ML estimates for possibly hypothetical materials.

ML-r2SCAN+rVV10 run on Ca4Sc9Al3Te19S3 in P-1 finished: isotope-pure κph at room temperature, averaged over directions (BTE, r2SCAN) = 1.02 W/m-K
ML-DFT (r2SCAN) run on cubic Cr3 Mo1 N1 in Pm-3m, no. 221 finished: estimated band gap Eg = 0.00 eV
ML-DFT (r2SCAN) run on tetragonal Al2 Ti1 V1 in P4/mmm, no. 123, (111) surface finished: γ_surf = 1.80 J m-2
an ML model of the study of a defect (r2SCAN, against HSE06's band edges) run on Zn2SiO4 in I-42d, interstitial In (remark: further charges may be stable) finished: defect formation energy for a midgap Fermi level, minimized over the allowed atomic chemical potentials = 2.54 eV
ML-DFT (r2SCAN) run on a-Al0.8Mg0.2O1.4 (remark: a learned potential made the glass) finished: formation energy E_f = -3.06 eV atom⁻¹
ML-DFT (r2SCAN) run on hexagonal Co2 Sn2 Zr1 in P-62m, no. 189, Co/Sn site exchange, charge: 0 finished: E_f (close antisite pair) = 1.91 eV
an ML model of the study of a defect (r2SCAN, against HSE06's band edges) run on hexagonal O12 Pb4 Sn3 Ti1 in P63, no. 173, titanium monovacancy (V_{Ti}) (remark: further charges may be stable) finished: defect formation energy for a midgap Fermi level, minimized over the allowed atomic chemical potentials = 2.36 eV
ML-hybrid DFT (HSE06) run on triclinic Ba18 Cl4 H28 N4 O10 S2 Zn1 in P-1, no. 2 finished: estimated band gap Eg = 4.27 eV
ML-r2SCAN+rVV10 run on a-Hf0.66Al0.23Si0.11O1.89 (remark: a learned potential made the glass) finished: density (d) = 7.54 g/cc
ML-hybrid DFT (HSE06) run on monoclinic F29 In6 Li3 Tl8 in P21, no. 4 finished: estimated band gap Eg = 5.10 eV
ML-DFT (r2SCAN) run on orthorhombic Al1 Ge2 Ir1 Pt2 Y3 in Amm2, no. 38 finished: formation enthalpy = -1.16 eV atom⁻¹
ML-r2SCANh run on triclinic Al2 K3 Ni3 O21 Se3 Y3 in P-1, no. 2 finished: estimated band gap Eg = 3.37 eV